# Properties predicted by machine learning for materials that may not exist (not simulated directly)

monolayer ZrS3 on Td-MoTe2
functional: ML-r²SCAN+rVV10 with HSE06 band edges
remark: this method failed a lab check
φBn: 0.2 eV

monolayer PtS2 on Ni(100)
functional: ML-r²SCAN+rVV10 with HSE06 band edges
remark: this method failed a lab check
φBn: 1.3 eV

monolayer h-BN on Sc(10-10)
functional: ML-r²SCAN+rVV10 with HSE06 band edges
remark: this method failed a lab check
φBn: 1.6 eV

single-layer molybdenum disulfide/zirconium(0001) interface
functional: ML-r²SCAN+rVV10 with HSE06 band edges
remark: this method failed a lab check
φBn: 0.8 eV

monolayer WS2 on Td-MoTe2
functional: ML-r²SCAN+rVV10 with HSE06 band edges
remark: this method failed a lab check
φBn: 0.9 eV

single-layer palladium diselenide/iridium ditelluride interface
functional: ML-r²SCAN+rVV10 with HSE06 band edges
remark: this method failed a lab check
φBn: 1.2 eV

single-layer tin monoxide/zirconium silicon selenide interface
functional: ML-r²SCAN+rVV10 with HSE06 band edges
remark: this method failed a lab check
φBn: 2.3 eV

monolayer TiS3 on TaC(100)
functional: ML-r²SCAN+rVV10 with HSE06 band edges
remark: this method failed a lab check
φBn: 0.1 eV

single-layer MoSSe (Se side down)/lead(110) interface
functional: ML-r²SCAN+rVV10 with HSE06 band edges
remark: this method failed a lab check
φBn: 0.6 eV

single-layer platinum disulfide/tantalum disulfide interface
functional: ML-r²SCAN+rVV10 with HSE06 band edges
remark: this method failed a lab check
φBn: 1.7 eV

single-layer tin diselenide/silver(100) interface
functional: ML-r²SCAN+rVV10 with HSE06 band edges
remark: this method failed a lab check
φBn: 0.0 eV

single-layer antimonene/dicalcium nitride interface
functional: ML-r²SCAN+rVV10 with HSE06 band edges
remark: this method failed a lab check
φBn: 0.6 eV

monolayer ZrS3 on Td-WTe2
functional: ML-r²SCAN+rVV10 with HSE06 band edges
remark: this method failed a lab check
φBn: 0.2 eV

monolayer MoSe2 on Mg(0001)
functional: ML-r²SCAN+rVV10 with HSE06 band edges
remark: this method failed a lab check
φBn: 0.5 eV

single-layer α-In2Se3 (tetrahedral indium down)/yttrium(0001) interface
functional: ML-r²SCAN+rVV10 with HSE06 band edges
remark: this method failed a lab check
φBn: 0.4 eV

single-layer zirconium trisulfide/purple plague (111) interface
functional: ML-r²SCAN+rVV10 with HSE06 band edges
remark: this method failed a lab check
φBn: 0.2 eV

monolayer SnO on As(01-12)
functional: ML-r²SCAN+rVV10 with HSE06 band edges
remark: this method failed a lab check
φBn: 2.1 eV

single-layer bismuth telluride/tin(100) interface
functional: ML-r²SCAN+rVV10 with HSE06 band edges
remark: this method failed a lab check
φBn: -0.6 eV

single-layer bismuth oxychloride/zirconium silicon selenide interface
functional: ML-r²SCAN+rVV10 with HSE06 band edges
remark: this method failed a lab check
φBn: 0.2 eV

single-layer molybdenum diselenide/cobalt disilicide (111) interface
functional: ML-r²SCAN+rVV10 with HSE06 band edges
remark: this method failed a lab check
φBn: 1.2 eV

single-layer palladium diselenide/Td-WTe2 interface
functional: ML-r²SCAN+rVV10 with HSE06 band edges
remark: this method failed a lab check
φBn: 1.1 eV

monolayer Bi2Te3 on Mg(10-10)
functional: ML-r²SCAN+rVV10 with HSE06 band edges
remark: this method failed a lab check
φBn: -0.9 eV

single-layer MoSi2N4/Nb2CS2 interface
functional: ML-r²SCAN+rVV10 with HSE06 band edges
remark: this method failed a lab check
φBn: 1.9 eV

monolayer Sb2Te3 on NbSe2
functional: ML-r²SCAN+rVV10 with HSE06 band edges
remark: this method failed a lab check
φBn: 0.6 eV